1. monoclinic Y3HoO6 (space group C2), substitutional C on the O site: ML-r2SCAN with HSE06 band edges (remark: further charges may be stable; 4f levels left out) (0/+) level relative to the valence band maximum 2.95 eV
2. cubic AlGa3N4 (space group P-43m), substitutional Mg on the Ga site: ML-HSE06 (remark: further charges may be stable) (0/+) level relative to the valence band maximum 0.01 eV
3. MgZn3Se4 (space group I-42m), Co on Mg's site: ML-HSE06 (remark: further charges may be stable) (0/+) level relative to the valence band maximum 0.01 eV
4. CdZnSe2 (space group I-42d), Pm on Zn's site: ML-r2SCAN+rVV10 with HSE06 band edges (remark: further charges may be stable; 4f levels left out) (0/+) level relative to the valence band maximum 1.89 eV
5. monoclinic HfZrO4 (space group P2/c), substitutional N on the O site: ML-r2SCAN with HSE06 band edges (remark: further charges may be stable) (0/+) level relative to the valence band maximum 1.83 eV
6. hexagonal MoW2Se6 (space group P-6m2), Ru at an interstitial site: ML-r2SCAN+rVV10 with HSE06 band edges (remark: further charges may be stable) (0/+) level relative to the valence band maximum 0.81 eV
7. trigonal BaSb2O6 (space group P-31m), substitutional Mn on the Sb site: ML-DD-RSH-CAM (remark: further charges may be stable) (0/+) level relative to the valence band maximum 1.39 eV
8. triclinic GaSiS3 (space group P1), substitutional Ca on the S site: ML-r2SCAN with HSE06 band edges (remark: further charges may be stable) (0/+) level relative to the valence band maximum 1.71 eV
9. cubic Al6Ca4O13 (space group I-43m), O vacancy: ML-r2SCAN with HSE06 band edges (remark: further charges may be stable) (0/+) level relative to the valence band maximum 3.72 eV
10. C11H12N2O (space group P21), B on C's site: ML-DD-RSH-CAM (remark: further charges may be stable) (0/+) level relative to the valence band maximum 1.66 eV
11. rhombohedral V3Mn3Mg7O13 (space group R3), Li at an interstitial site: ML-HSE06 (remark: further charges may be stable) (0/+) level relative to the valence band maximum 3.25 eV
12. InGaS3 (space group R-3), S vacancy: ML-HSE06 (remark: further charges may be stable) (0/+) level relative to the valence band maximum 1.79 eV
13. trigonal Ba3Te2O9 (space group P312), substitutional Cl on the O site: ML-r2SCAN with HSE06 band edges (remark: further charges may be stable) (0/+) level relative to the valence band maximum 3.01 eV
14. orthorhombic Mo3Sc2O12 (space group Pbcn), substitutional Zr on the Sc site: ML-DD-RSH-CAM (remark: further charges may be stable) (0/+) level relative to the valence band maximum 5.67 eV
15. orthorhombic HfS3 (space group Cmcm), substitutional P on the S site: ML-HSE06 (remark: further charges may be stable) (0/+) level relative to the valence band maximum 0.76 eV
16. orthorhombic CaSO4 (space group Cmcm), substitutional Cl on the O site: ML-DD-RSH-CAM (remark: further charges may be stable) (0/+) level relative to the valence band maximum 5.52 eV
17. Y2SiO5 (space group Pnma), Ce on Y's site: ML-r2SCAN with HSE06 band edges (remark: further charges may be stable) (0/+) level relative to the valence band maximum 3.24 eV
18. In2AlN3 (space group Cmc21), Au on In's site: ML-HSE06 (remark: further charges may be stable) (0/+) level relative to the valence band maximum 0.64 eV
19. Zr2FePtSb2 (space group I-42d), interstitial Li: ML-r2SCAN with HSE06 band edges (remark: further charges may be stable) (0/+) level relative to the valence band maximum 1.57 eV
20. Sr4SbPO (space group C2/c), P vacancy: ML-r2SCAN+rVV10 with HSE06 band edges (remark: further charges may be stable) (0/+) level relative to the valence band maximum 1.71 eV
21. trigonal Ca2BaAs2 (space group P-3m1), Ca self-interstitial: ML-r2SCAN+rVV10 with HSE06 band edges (remark: further charges may be stable) (0/+) level relative to the valence band maximum 2.06 eV
22. orthorhombic TaZn2N3 (space group Cmc21), substitutional W on the Ta site: ML-r2SCAN with HSE06 band edges (remark: further charges may be stable) (0/+) level relative to the valence band maximum 2.77 eV
23. monoclinic NbGaSr2O6 (space group P21), antisite Nb on the Ga sublattice: ML-DD-RSH-CAM (remark: further charges may be stable) (0/+) level relative to the valence band maximum 4.78 eV
24. orthorhombic CdPrTlTe3 (space group Cmcm), antisite Tl on the Cd sublattice: ML-HSE06 (remark: further charges may be stable; 4f levels left out) (0/+) level relative to the valence band maximum 0.34 eV